Estimated by a model fitted to DFT

compound  functional  remark  result
orthorhombic Ba$_3$GeO(010) deposited on orthorhombic ZrO$_2$(110)  surrogate r²SCAN+rVV10  -  work of separation (WoS) 1.4 J/m2
cubic LaMg(110) deposited on cubic TiIr$_3$(110)  surrogate r²SCAN+rVV10  -  work of separation (WoS) 4.4 J/m2
cubic Cs₂PtCl₆(111) deposited on trigonal SrMg₂N₂(0001)  surrogate r²SCAN+rVV10  -  work of separation (WoS) 0.6 J/m2
Cmcm NiB(010) on P63/mmc Zr(10-10)  surrogate r²SCAN+rVV10  -  work of separation (WoS) 3.8 J/m2
tetragonal In(101) deposited on tetragonal PbTiO$_3$(100)  surrogate r²SCAN+rVV10  this method failed a lab check: work of separation  work of separation (WoS) 0.6 J/m2
Cd(0001)/Ni$_2$Si(101) (Co2Si type)  surrogate r²SCAN+rVV10  this method has passed no lab check, and failed one on pairs that react  interfacial cleavage energy 2 J/m2
rhombohedral Ni$_3$Se$_2$(01$\bar{1}$2) deposited on orthorhombic FeSe$_2$(101)  surrogate r²SCAN+rVV10  this method failed a lab check: work of separation  work of separation (WoS) 0.5 J/m2
CoAl(110) on MgF2(101) (rutile structure)  surrogate r²SCAN+rVV10  this method failed a lab check: a work of adhesion's change between two substrates  interfacial cleavage energy 0.6 J/m2
I4/m Nb5Te4(110) on R-3m Ge4As2Te7(0001)  surrogate r²SCAN+rVV10  this method failed a lab check: work of separation  work of separation (WoS) 0.4 J/m2
tetragonal VNi$_3$(112) deposited on trigonal SrMg$_2$Bi$_2$(10$\bar{1}$1)  surrogate r²SCAN+rVV10  this method failed a lab check: work of separation  work of separation (WoS) 1.9 J/m2
hexagonal MoP(10$\bar{1}$0) deposited on cubic SnF$_3$(100)  surrogate r²SCAN+rVV10  this method failed a lab check: work of separation  work of separation (WoS) 0.5 J/m2
Sb(0001)/TiSi(001) (FeB type)  surrogate r²SCAN+rVV10  this method has passed no lab check, and failed one on pairs that react  interfacial cleavage energy 1 J/m2
Pd(111)/OsB$_2$(110) (ruthenium diboride type)  surrogate r²SCAN+rVV10  this method has passed no lab check, and failed one on pairs that react  interfacial cleavage energy 3.9 J/m2
cubic BaMoO$_3$(111) deposited on cubic Mo$_3$Al$_2$C(100)  surrogate r²SCAN+rVV10  -  work of separation (WoS) 3.4 J/m2
Fm-3m TiC(100) on Fd-3m HfW2(110)  surrogate r²SCAN+rVV10  -  work of separation (WoS) 3.9 J/m2
tetragonal Hf$_3$Si$_2$(110) deposited on tetragonal MoO$_2$(101)  surrogate r²SCAN+rVV10  -  work of separation (WoS) 4 J/m2
cubic HoRh(100) deposited on orthorhombic TiSi(110)  surrogate r²SCAN+rVV10  -  work of separation (WoS) 4.1 J/m2
tetragonal CoGa$_3$(100) deposited on orthorhombic Rh$_2$S$_3$(100)  surrogate r²SCAN+rVV10  this method failed a lab check: work of separation  work of separation (WoS) 2 J/m2
P-6m2 WN(10-10) on Fd-3m MgAl2O4(100)  surrogate r²SCAN+rVV10  this method failed a lab check: work of separation  work of separation (WoS) 1.2 J/m2
Sb(0001)/MoB(110) (α-MoB type)  surrogate r²SCAN+rVV10  this method has passed no lab check, and failed one on pairs that react  interfacial cleavage energy 1.3 J/m2
Pmmn Cu3Sn(100) on Cmcm CaAg(111)  surrogate r²SCAN+rVV10  -  work of separation (WoS) 1.8 J/m2
Pm-3m NdCd(100) on Fm-3m Co2FeSi(100)  surrogate r²SCAN+rVV10  -  work of separation (WoS) 3.9 J/m2
orthorhombic NiSi(001) deposited on rhombohedral Ni$_3$Se$_2$(01$\bar{1}$2)  surrogate r²SCAN+rVV10  -  work of separation (WoS) 2.1 J/m2
hexagonal LaZn$_5$(11$\bar{2}$1) deposited on orthorhombic TiSi(210)  surrogate r²SCAN+rVV10  -  work of separation (WoS) 2.4 J/m2